compound & symmetry & case & theory & remark & result \\
\hline
In0.25Al0.75Sb/In0.4375Al0.5625Sb on GaSb(001) & - & - & ML-HSE06+SOC & this method failed a lab check & valence band discontinuity ΔE$_v$ (positive if higher in In$_{0.25}$Al$_{0.75}$Sb) -0.12 eV \\
Zr6V2Si8TcGe4 & Cmcm & - & ML-r²SCAN & - & resistivity ρ at 300 K 43.7 μΩ-cm \\
hexagonal V$_2$AlC(0001)/hexagonal YGa$_2$(10$\bar{1}$1) stack & - & - & ML-r²SCAN+rVV10 & this method failed a lab check & separation work 3.52 J m-2 \\
Al$_4$CaO$_{16}$PbSi$_4$ & No. 147 & - & ML-r²SCAN & - & bulk elastic modulus 105 GPa \\
BHP & No. 156 & P-site Si & an ML model of the study of a defect (r²SCAN+rVV10, against HSE06's band edges) & further charges may be stable & defect formation energy E$_f$ (E$_F$ at midgap, most favorable chemical potentials) 0.59 eV \\
InLa$_3$MgS$_7$ & No. 173 & - & ML-r²SCAN & - & effective mass of electrons 1.87 m₀ \\
Ca3TlO6 & P-1 & Cr on Tl's site & ML-r²SCAN with HSE06 band edges & further charges may be stable & (0/+1) thermodynamic transition level above the valence band edge 1.66 eV \\
hexagonal NbSe$_2$(0001)/orthorhombic antiperovskite Ca$_3$AsN(100) Schottky contact & - & - & ML-r²SCAN+rVV10 with HSE06 band edges & this method failed a lab check & electron injection barrier 1.60 eV \\
Mg$_2$Mn$_3$O$_8$ & No. 12 & (1 1 0) surface plane, from the bulk band edges & ML-HSE06 & - & E$_{vac}$ − E$_{VBM}$ 8.10 eV \\
melt-quenched amorphous AlHfSiON (18.6 at.% Al, 14.7 at.% Hf, 5.4 at.% Si, 47.8 at.% O and 13.5 at.% N) & - & - & ML-r²SCAN+rVV10 & a learned potential made the glass & formation energy -2.91 eV/atom \\
a-SiO$_2$ with a Ru$_3$Ca overlayer & - & - & ML-r²SCAN & a learned potential made the glass; this method failed a lab check & EWF 3.11 eV \\
a-Al$_{0.7}$Pr$_{0.3}$O$_{1.5}$/4H-SiC insulator-semiconductor interface & - & - & ML-r²SCAN with hybrid band edges & a learned potential made the glass; this method failed a lab check; 4f levels left out & conduction-band offset ΔE$_c$ (Al$_{0.7}$Pr$_{0.3}$O$_{1.5}$ minus 4H-SiC) 0.90 eV \\